Estimates for ideal, clean interfaces

compound, functional, remark, work of separation per unit area [J/m^2]
P-1 HfZrO4(001) [baddeleyite (001)]/Pnma GdGaO3(100), ML-estimated r2SCAN+rVV10, -, 2.29
Pnma Cd2GeAs4(100) on P-3m1 Ge2Sb2Te5(0001), ML-estimated r2SCAN+rVV10, -, 0.39
I4/mmm BaO2(001) on I4mm BaSrTi2O6(110) [perovskite (100)], ML-estimated r2SCAN+rVV10, -, 1.88
R-3m NaHF2(01-12)/Pnna BiNbO4(010), ML-estimated r2SCAN+rVV10, -, 0.38
Pm-3m SmRh(111)/Im-3m Ta(110), ML-estimated r2SCAN+rVV10, -, 3.91
P6/mmm YGa2(11-20) on P6/mmm SrPd5(10-10), ML-estimated r2SCAN+rVV10, -, 3.91
Pnnm In4Te3(010) on P4/nmm AcOBr(001), ML-estimated r2SCAN+rVV10, -, 0.2
P6/mmm YCo5(11-21)/I-4 Ni3P(100), ML-estimated r2SCAN+rVV10, -, 4.1
P4/mmm TiAlN2(001) [rock salt (100)] on Fm-3m Ag(111), ML-estimated r2SCAN+rVV10, -, 1.75
P2/c InTaO4(110) on R-3c NaNO3(10-14), ML-estimated r2SCAN+rVV10, -, 0.83
P63/mmc Nb2GaC(10-10)/Immm Nb3B4(001), ML-estimated r2SCAN+rVV10, -, 4.16
Fd-3m MgCu2(111) on I-42d AgInSe2(110), ML-estimated r2SCAN+rVV10, this method failed a lab check: work of separation, 1.45
P63/mmc Sr(0001)/Fd-3m ScNi2(111), ML-estimated r2SCAN+rVV10, -, 2.27
P-3m1 MgCl2(0001)/R-3m TlBiS2(0001), ML-estimated r2SCAN+rVV10, -, 0.15
P63/mmc CrSb(10-10)/P63mc MoN(10-10), ML-estimated r2SCAN+rVV10, -, 2.37
I41md NbP(101)/P63/mmc GaSe(0001), ML-estimated r2SCAN+rVV10, this method failed a lab check: work of separation, 0.39